Approximate values: calculated results with some random noise added.

Q: What is the approximate DFT (r2SCAN) migration barrier in all three dimensions for migration of the Al_{Ru}–V_{Ru} pair in Ru? A: 2.27 eV.
The [0 0 1] migration barrier that approximate hybrid DFT (HSE06) assigns to F migration by the vacancy mechanism in HfO2 (Pca21, polar orthorhombic, on O's site, paired with a vacancy of O, charge +3) (remark: The guest and the vacancy have formal charges of one sign, so they may repel, and be kept together only by the definition) is 0.32 eV.
Evaluating the [0 0 1] migration barrier for Sn migration by the interstitial mechanism in Si3N4 (P63/m, β-phase, charge 0) with approximate hybrid DFT (HSE06) gives about 0.18 eV.
The approximate hybrid DFT (HSE06) data give the energy barrier for migration within the (0 0 1) plane for interstitial potassium (Kᵢ) diffusion in ZnO (q=+1) as about 0.25 eV.
Approximate DFT (r2SCAN) predicts the [1 1 0] migration barrier for migration of the Zr_{Ge}–V_{Ge} pair in rutile GeO₂ (q=-4) to be about 2.95 eV.
Method: approximate DFT (r2SCAN); property: energy barrier for migration within the (0 0 1) plane; structure: interstitial silver (Agᵢ) diffusion in wurtzite BeO (q=0, unpaired electrons: 1); value: 1.97 eV.
System: interstitial tungsten (Wᵢ) diffusion in ordered zinc-blende InGaAs₂ (q=+2, unpaired electrons: 2) (remark: The search reached its limit of time before it had tried every likely hop, so a lower path is likelier than usual; If the spin changes on the way, to 4 unpaired electrons, the barrier in HSE06 could be as low as 0.90 eV); functional: approximate hybrid DFT (HSE06); energy barrier for migration within the (0 0 1) plane: 1.77 eV.
For interstitial nickel (Niᵢ) diffusion in ZnSe (q=+1, unpaired electrons: 1) (remark: The search reached its limit of time before it had tried every likely hop, so a lower path is likelier than usual), approximate DFT (r2SCAN) gives the migration barrier in all three dimensions as about 0.32 eV.
The short answer is that the approximate DFT (r2SCAN) migration barrier in all three dimensions for interstitial bromine (Brᵢ) diffusion in tetragonal SrTiO₃ (q=+1) (remark: The lowest form's or the saddle's largest moves, in the smaller cell and then in HSE06, add up to over 0.8 Å, so HSE06's value is less sure) is 1.4 eV.
For reference, the approximate DFT (r2SCAN) migration barrier in all three dimensions for interstitial magnesium (Mgᵢ) diffusion in InP (q=+2) is 0.44 eV.
This section concerns interstitial gold (Auᵢ) diffusion in monoclinic ZrO₂ (q=+3), whose energy barrier for migration within the (1 0 0) plane in approximate hybrid DFT (HSE06) is about 3.27 eV.
With the approximate DFT (r2SCAN) functional, the migration barrier in all three dimensions for In migration by the vacancy mechanism in Ge (Fd-3m, diamond-cubic, on Ge's site, paired with a vacancy of Ge, charge -1) (remark: At the lowest form or the saddle a carrier is only weakly bound, and spreads over much of the supercell) works out to 1.83 eV.
Using approximate hybrid DFT (HSE06), we find that the energy barrier for migration within the (0 0 1) plane for interstitial titanium (Tiᵢ) diffusion in ZnO (q=+4) (remark: In r2SCAN a form with the displaced host atom further from the guest, or the host further rearranged, lies up to 0.5 eV below the lowest compact form) is about 1.3 eV.
